Estimated by a model fitted to DFT

wurtzite GaN [P63mc], In on Ga's site next to Nb on Ga's site
functional: estimated HSE
association energy (isolated defects minus complex) for In_{Ga}^{0} + Nb_{Ga}^{0} -> (In_{Ga}-Nb_{Ga})^{0}: 0.08 eV

4H-SiC, pair made of the carbon self-interstitial and a tin-on-silicon substitution
functional: ML-estimated HSE
association energy (isolated defects minus complex) for Sn_{Si}^{0} + C_{i}^{2+} -> (Sn_{Si}-C_{i})^{2+}: 0.07 eV

beta-Si3N4 [P63/m], Ti on Si's site next to interstitial Li
functional: ML-HSE
association energy (isolated defects minus complex) for Ti_{Si}^{0} + Li_{i}^{+} -> (Ti_{Si}-Li_{i})^{+}: 0.18 eV

monoclinic HfO2 [P21/c], pair made of a tantalum-on-hafnium substitution and a selenium-on-oxygen substitution
functional: estimated HSE
association energy (isolated defects minus complex) for Se_{O}^{0} + Ta_{Hf}^{-} -> (Se_{O}-Ta_{Hf})^{-}: 0.7 eV